Approximate values: calculated results with some random noise added.

Property: hole barrier from the first layer into the second; system: the SiGe (62.5% Ge)/Si heterojunction, pseudomorphic on Si(110); approximate HSE06 + spin-orbit coupling value: 0.6 eV.
Next is N incorporated on Ge or Si sites at the boundary between the Si0.5Ge0.5 layer and the underlying Si(110) (1.19×10¹⁴ per cm²) (remark: another sort of site lies lower; the alloy is an ordered stand-in), where approximate DFT-HSE06 puts the segregation energy (from the interior of Si) at about -0.1 eV.
In the case of the Zn–vacancy complex (Zn(Ga)–v(N)) in wurtzite GaN, the lowest energy found relative to the nearest pair (charge +2, 3.73 Å apart) from approximate DFT-r2SCAN is 0.98 eV.
For the hole barrier from the first layer into the second of the Ge/ZnSeTe (12.5% Te) heterojunction, pseudomorphic on GaAs(110), approximate HSE06 + spin-orbit coupling yields 1.14 eV.
What does approximate r²SCAN+rVV10 with HSE06 band edges give for the electron barrier of the TaN(10-11) [P-6m2]/Tl2BeF4(001) contact (remark: this method failed a lab check: a barrier's change between two metals on one substrate)? 1.42 eV.
We consider the F–Nb complex (F(O)–Nb(Zr)) in baddeleyite (ZrO2), for which the approximate DFT-r2SCAN lowest energy found relative to the nearest pair (charge +2, 3.75 Å apart) is about -0.15 eV.
Property: conduction offset (film less substrate); system: the Si(100)/BaWO4(001) heterointerface; approximate r²SCAN+rVV10 with HSE06 band edges value: -1.03 eV.
With exchange and correlation described by approximate r²SCAN (VASP, relaxed), the shift of the electron barrier for the indium interstitial at site 2 (1 Mo and 7 Si neighbours) in an amorphous Mo0.33Si0.67 contact layer on silicon (sample 3) is -0.08 eV.
Method: approximate r²SCAN with HSE06 band edges; property: electron barrier; structure: ZrSi on AlGaAs2(001) (remark: this method failed a lab check: a barrier's change between two contacts on one III–V crystal; this method failed a lab check: a barrier's change between two nitrides or other such compounds on Si or Ge); value: about 0.95 eV.
Evaluating the binding energy (positive if they attract) (between neutral defects) for the Sn–Sn complex (Sn(Ge)–Sn(Ge)) in α-Ge with approximate DFT-HSE06 gives -0.4 eV.
Result for the B–Li complex (B(Si)–Li(i)) in quartz (SiO2) (P3221, no. 154), approximate DFT-HSE06 level, binding energy (positive if they attract) (B_Si(-1) + Li_i(+1) → B_Si–Li_i(0)): about 1.88 eV.
As for a substitutional Si impurity (Al or Ga site) at the Al0.5Ga0.5As/GaAs(001) interface (1.56×10¹⁴ per cm²), the partition energy (inside Al0.5Ga0.5As less inside GaAs) with approximate DFT-HSE06 comes out at -0.05 eV.
For the W–vacancy complex (W(Hf)–v(Hf)) in HfZrO4 (Pc, no. 7, an ordered alloy) (remark: W_Hf–v_Hf can rearrange into a lower defect; v_Hf(0) can rearrange into a lower defect; the host may rearrange around v_Hf(0); v_Hf can rearrange into a lower defect; a level of W_Hf–v_Hf may be missing), approximate DFT-HSE06 gives the binding energy (positive if they attract) (between neutral defects) as 3.74 eV.
Note on antimony substituted for phosphorus at the interface of In0.5Al0.5P grown on In0.5Ga0.5P(001) (1.55×10¹⁴ per cm²): shift of the band offsets (In0.5Al0.5P less In0.5Ga0.5P) with approximate DFT-HSE06 is about -0.01 eV.
